Machine-learning estimates, not calculations

Crystal & Method & Remark & Result \\
\hline
LiCoO₂(101̄4) [R3̄m]/SnO₂(101) [P4₂/mnm] & ML-estimated r2SCAN+rVV10 & - & work of separation per unit area 1.51 J/m^2 \\
C2/m Hf2Te(001) on R-3c LaCuO3(01-12) & ML-estimated r2SCAN+rVV10 & - & work of separation per unit area 4.84 J/m^2 \\
Rh(110)/Cr$_3$C$_2$(001) interface & ML-estimated r2SCAN+rVV10 & - & work of separation per unit area 5.28 J/m^2 \\
K$_2$S(111)/RaF$_2$(111) interface & ML-estimated r2SCAN+rVV10 & - & work of separation per unit area 0.31 J/m^2 \\
F-43m InP(100) on Fd-3m Co3O4(100) & ML-estimated r2SCAN+rVV10 & - & work of separation per unit area 2.97 J/m^2 \\
Pd$_4$S(100)/ZnF$_2$(100) interface & ML-estimated r2SCAN+rVV10 & this method failed a lab check: work of separation & work of separation per unit area 0.65 J/m^2 \\
bcc W(100)/Ag(111) interface & ML-estimated r2SCAN+rVV10 & - & work of separation per unit area 3.04 J/m^2 \\
CaTi$_2$O$_4$(021)/TbHg(110) interface & ML-estimated r2SCAN+rVV10 & - & work of separation per unit area 2.73 J/m^2 \\
Ni(001) on SrVO3(110) (cubic perovskite structure) & ML-estimated r2SCAN+rVV10 & this method has passed no lab check, and failed one on pairs that react & interface separation energy 1.81 J/m^2 \\
Ni(111)/Ba$_2$Bi$_2$O$_5$(10$\bar{1}$) interface & ML-estimated r2SCAN+rVV10 & this method failed a lab check: work of separation & work of separation per unit area 0.97 J/m^2 \\
Pt(111)/CuInS$_2$(103) interface & ML-estimated r2SCAN+rVV10 & this method failed a lab check: work of separation & work of separation per unit area 2.35 J/m^2 \\
Sn(110)/MgSiAs$_2$(100) interface & ML-estimated r2SCAN+rVV10 & this method failed a lab check: work of separation & work of separation per unit area 0.99 J/m^2 \\